Estimated by a model fitted to DFT

monoclinic ZrO2 (space group P21/c), N on O's site next to interstitial Cl by ML-predicted HSE06 (remark: shallow levels aren't counted) → trap level E$_{t}$ − E$_{v}$ (4+/3+) 1.44 eV
monoclinic hafnia (space group P2$_{1}$/c), Fe-Cu pair (Fe$_{\mathrm{Hf}}$–Cu$_{\mathrm{i}}$) by estimated HSE06 → pairing energy (positive if bound) for Fermi level at the host's own trapped hole's level -0.18 eV
wurtzite AlN (space group P63mc), La on Al's site next to Ni on Al's site by surrogate HSE06 → pairing energy (positive if bound) for (La$_{\mathrm{Al}}$-Ni$_{\mathrm{Al}}$)$^{2-}$ formed from La$_{\mathrm{Al}}^{0}$ + Ni$_{\mathrm{Al}}^{2-}$ 0.29 eV
2H-molybdenum disulphide (space group P6$_{3}$/mmc), P-Sr pair (PS–SrMo) by estimated HSE06 (remark: shallow levels aren't counted) → acceptor ionization energy (0/-) 0.41 eV
2H-WSe2 (space group P63/mmc), B on W's site next to Mo on W's site by ML-HSE06 → pairing energy (positive if bound) for E$_{F}$ at the VBM 0.02 eV
4H-silicon carbide (space group P6$_{3}$mc), Ge-Mn pair (Ge$_{\mathrm{Si}}$–Mn$_{\mathrm{i}}$) by ML-HSE06 (remark: shallow levels aren't counted) → trap level E$_{t}$ − E$_{v}$ (2+/+) 1.07 eV
beta-Ga2O3 (space group C2/m), Y on Ga's site next to interstitial Ga by surrogate HSE06 (remark: shallow levels aren't counted) → trap level E$_{t}$ − E$_{v}$ (3+/+) 3.61 eV
α-aluminum oxide, Ge-Li pair (Ge$_{\mathrm{Al}}$–Li$_{\mathrm{i}}$) by surrogate HSE06 (remark: shallow levels aren't counted) → trap level E$_{t}$ − E$_{v}$ (2+/0) 4.98 eV
sphalerite (zinc sulphide), N-Be pair (N$_{\mathrm{S}}$–Be$_{\mathrm{i}}$) by estimated HSE06 → pairing energy (positive if bound) for (N$_{\mathrm{S}}$-Be$_{\mathrm{i}}$)$^{+}$ formed from N$_{\mathrm{S}}^{-}$ + Be$_{\mathrm{i}}^{2+}$ 2.08 eV
silicon, Bi-Cl pair (Bi$_{\mathrm{Si}}$–Cl$_{\mathrm{i}}$) by ML-HSE06 → pairing energy (positive if bound) for (Bi$_{\mathrm{Si}}$-Cl$_{\mathrm{i}}$)$^{0}$ formed from Bi$_{\mathrm{Si}}^{0}$ + Cl$_{\mathrm{i}}^{0}$ 0.58 eV
monoclinic IGZO (space group P2/m), Ba-Na pair (BaGa–NaZn), modeled as an ordered alloy by ML-HSE06 (remark: shallow levels aren't counted) → trap level E$_{t}$ − E$_{v}$ (-/2-) 1.55 eV
anatase titania, Ge-Sc pair (GeTi–ScTi) by ML-estimated HSE06 → pairing energy (positive if bound) for (Ge$_{\mathrm{Ti}}$-Sc$_{\mathrm{Ti}}$)$^{+}$ formed from Ge$_{\mathrm{Ti}}^{0}$ + Sc$_{\mathrm{Ti}}^{+}$ 0.18 eV
wurtzite GaN (space group P63mc), interstitial Cr next to interstitial Fe by surrogate HSE06 (remark: shallow levels aren't counted) → trap level E$_{t}$ − E$_{v}$ (2+/+) 2.13 eV
α-quartz silicon dioxide (space group P3$_{2}$21), Li-Cu pair (Li$_{\mathrm{Si}}$–Cu$_{\mathrm{i}}$) by estimated HSE06 (remark: shallow levels aren't counted) → trap level E$_{t}$ − E$_{v}$ (+/0) 2.06 eV
HfZrO4 (space group Pc), Cu migration by the interstitial mechanism, ordered ferroelectric, charge 0 by surrogate r2SCAN → migration barrier 1.21 eV
magnesia, B-Ni pair (B$_{\mathrm{Mg}}$–Ni$_{\mathrm{i}}$) by ML-estimated HSE06 → pairing energy (positive if bound) for (B$_{\mathrm{Mg}}$-Ni$_{\mathrm{i}}$)$^{3+}$ formed from B$_{\mathrm{Mg}}^{+}$ + Ni$_{\mathrm{i}}^{2+}$ 0.48 eV
gallium(III) phosphide, Sc-F pair (Sc$_{\mathrm{Ga}}$–F$_{\mathrm{i}}$) by estimated HSE06 → pairing energy (positive if bound) for (Sc$_{\mathrm{Ga}}$-F$_{\mathrm{i}}$)$^{-}$ formed from Sc$_{\mathrm{Ga}}^{0}$ + F$_{\mathrm{i}}^{-}$ 0.46 eV
wurtzite BeO (space group P63mc), Si on Be's site next to interstitial Cr by surrogate HSE06 (remark: shallow levels aren't counted) → trap level E$_{t}$ − E$_{v}$ (2-/3-) 9.11 eV
sinoite (disilicon dinitride oxide), Al-Fe pair (Al$_{\mathrm{Si}}$–Fe$_{\mathrm{i}}$) by estimated HSE06 (remark: shallow levels aren't counted) → trap depth E$_{c}$ − E$_{t}$ (0/-) 2.29 eV
tungstenite (tungsten disulphide) (space group P6$_{3}$/mmc), As-Ca pair (AsW–CaW) by ML-predicted HSE06 → pairing energy (positive if bound) for (As$_{\mathrm{W}}$-Ca$_{\mathrm{W}}$)$^{2-}$ formed from As$_{\mathrm{W}}^{-}$ + Ca$_{\mathrm{W}}^{-}$ 0.15 eV
orthorhombic yttrium trifluoride (space group Pnma), interstitial Co diffusion, 1+ charge state by ML-predicted r2SCAN → migration barrier 1.23 eV
β-silicon nitride, missing Si atom adjacent to vanadium in an interstitial position by ML-predicted HSE06 → pairing energy (positive if bound) for (v$_{\mathrm{Si}}$-vanadium$_{\mathrm{i}}$)$^{2+}$ formed from v$_{\mathrm{Si}}^{0}$ + vanadium$_{\mathrm{i}}^{2+}$ 3.54 eV
indium(III) phosphide, H-Mn pair (H$_{\mathrm{i}}$–Mn$_{\mathrm{i}}$) by ML-estimated HSE06 → pairing energy (positive if bound) for E$_{F}$ at the VBM -0.41 eV
rhombohedral LAO, Ga-H pair (Ga$_{\mathrm{O}}$–H$_{\mathrm{i}}$) by ML-estimated HSE06 (remark: shallow levels aren't counted) → acceptor ionization energy (0/-) 4.18 eV
bixbyite indium(III) oxide (space group Ia$\bar{3}$), Al-K pair (AlIn–KIn) by ML-estimated HSE06 → pairing energy (positive if bound) for (Al$_{\mathrm{In}}$-K$_{\mathrm{In}}$)$^{2+}$ formed from Al$_{\mathrm{In}}^{+}$ + K$_{\mathrm{In}}^{+}$ 0.78 eV
gallium(III) arsenide, F-Ga pair (FAs–GaAs) by surrogate HSE06 (remark: shallow levels aren't counted) → trap level E$_{t}$ − E$_{v}$ (0/2-) 1.16 eV
hexagonal boron nitride, Cd-Cu pair (Cd$_{\mathrm{B}}$–Cu$_{\mathrm{i}}$) by ML-HSE06 (remark: shallow levels aren't counted) → trap level E$_{t}$ − E$_{v}$ (0/2-) 5.25 eV